crystal & space group & case & method & remark & result \\
\hline
orthorhombic YF$_3$ & Pnma, No. 62 & (0 0 1) slab & ML-DFT (r2SCAN) & - & surface energy 0.8 J/m2 \\
CaS(100) [Fm$\bar{3}$m] deposited on Te$_2$O$_5$(001) [P2$_1$] & - & - & ML-r²SCAN+rVV10 with HSE06 band edges & - & valence offset (film less substrate) 2.2 eV \\
single-layer BiOI on an Ir(111) electrode & - & - & ML-r²SCAN+rVV10 & - & unrelaxed work of separation 0.6 J/m² \\
Li2InGaSe4 & P-1 & (011) surface & ML-DFT (r2SCAN) & - & surface energy 0.4 J/m2 \\
single-layer MoS$_2$ on an In(101) electrode & - & - & ML-r²SCAN+rVV10 with HSE06 band edges & this method failed a lab check & electron barrier 0.2 eV \\
orthorhombic Ga$_4$MgGeP$_6$ & C222, No. 21 & P self-interstitial, under the most favorable growth conditions for the defect & ML-r²SCAN with HSE06 band edges & further charges may be stable & formation energy with Fermi level in mid gap 3.0 eV \\
PtSn$_2$/Si(111) Schottky contact, with interfacial S & - & - & ML-DFT (r2SCAN) & - & interface energy 0.4 J/m² \\
Pd & Fm-3m & dilute Al solute & ML-DFT (r2SCAN) & - & heat of solution from its element -2.7 eV \\
a-Ag$_{41}$S$_{17}$Si$_{42}$ & - & - & ML-r²SCAN with HSE06's shift & a learned potential made the glass; this method failed a lab check & estimated Tauc gap 1.0 eV \\
YRh$_2$/H-terminated diamond(111) Schottky contact & - & - & ML-r²SCAN with HSE06 band edges & this method failed a lab check & electron barrier 3.4 eV \\
monoclinic InMoNbTiSc$_2$ & Pm, No. 6 & - & ML-DFT (r2SCAN) & - & plasma frequency 2.5 eV \\
a-In$_{0.57}$Zn$_{0.35}$W$_{0.08}$O$_{1.445}$ & - & - & ML-r²SCAN with HSE06's shift & a learned potential made the glass; this method failed a lab check & estimated Tauc gap 2.5 eV \\
I-42d AgInTe2(001) on R-3 CaSnO3(01-12) & - & - & ML-r²SCAN+rVV10 with HSE06 band edges & - & valence offset (film less substrate) 2.9 eV \\
amorphous Sb91Ta9 oxide & - & - & ML-DFT (r2SCAN) & a learned potential made the glass & formation energy -1.8 eV/atom \\
Al2Te3 & C2/m & (113) surface & ML-r²SCAN+rVV10 & - & surface energy 0.3 J/m2 \\
orthorhombic Rh$_2$Ga$_3$Cr$_8$Ta$_{12}$C$_{10}$ & Pmma, No. 51 & - & ML-DFT (r2SCAN) & - & estimated band gap 0.0 eV \\
hexagonal RhCuP$_2$ & P6$_3$/mmc, No. 194 & - & ML-HSEsol & - & estimated band gap 0.0 eV \\
a-ZrO$_2$ with a Mo$_3$Zr metal gate, with 4.5 interfacial O atoms per nm² & - & - & ML-DFT (r2SCAN) & a learned potential made the glass; this method failed a lab check & effective work function 3.9 eV \\
orthorhombic AgNaK$_2$Cl$_4$ & Imma, No. 74 & - & ML-r²SCAN+rVV10 & - & formation energy -1.8 eV/atom \\
GaAs/In$_{0.1875}$Ga$_{0.8125}$P$_{0.8125}$Sb$_{0.1875}$ heterojunction on GaAs(110) & - & - & ML-HSE06 with spin–orbit coupling & this method failed a lab check & hole barrier from the first layer into the second 0.1 eV \\
Cs2Sr2Au & P4/mmm & - & ML-r²SCAN+rVV10 & - & shear modulus 5 GPa \\
rhombohedral Ti$_8$Cd$_4$N$_7$ & R$\bar{3}$m, No. 166 & - & ML-DFT (r2SCAN) & - & shear modulus 90 GPa \\
orthorhombic Cd$_8$Mg$_2$Se$_5$S$_5$ & Fdd2, No. 43 & - & ML-r²SCAN+rVV10 & - & electron effective mass 0.17 m_e \\
a-Zr$_{0.43}$Mg$_{0.36}$Ga$_{0.21}$O$_{1.535}$ & - & - & ML-DFT (r2SCAN) & a learned potential made the glass & static dielectric constant 17 \\
Ir$_{11}$Ni$_{78}$Si$_{11}$ metallic glass & - & - & ML-DFT (r2SCAN) & a learned potential made the glass & formation energy 0.0 eV/atom \\
NaRaY(BO3)2 & R-3 & - & ML-DFT (r2SCAN) & - & electron effective mass 0.5 m_e \\
monoclinic GaCuSSe & Cc, No. 9 & Mg substitutional on Ga & ML-hybrid DFT (HSE06) & further charges may be stable & transition level above valence band (0/-1) 0.1 eV \\
monoclinic SrMoO$_6$Se & P2$_1$/c, No. 14 & O self-interstitial, under the most favorable growth conditions for the defect & ML-r²SCAN with HSE06 band edges & further charges may be stable & formation energy with Fermi level in mid gap 2.4 eV \\
tetragonal Li$_3$CeSi$_9$Ir$_3$ & P$\bar{4}$m2, No. 115 & (2 0 1) slab & ML-DFT (r2SCAN) & - & work function 4.0 eV \\
SrTiO$_3$(110) [Pm$\bar{3}$m] deposited on Ga$_2$O$_3$(100) [C2/m] & - & - & ML-r²SCAN+rVV10 with HSE06 band edges & - & valence offset (film less substrate) 0.0 eV \\
F-43m ZnSe(110) on P4/nmm CaHI(001) & - & - & ML-r²SCAN+rVV10 with HSE06 band edges & - & valence offset (film less substrate) 0.6 eV \\
monoclinic C$_9$H$_{10}$AgSeS$_3$ & P2$_1$, No. 4 & - & ML-r²SCAN+rVV10 & - & electron effective mass 4 m_e \\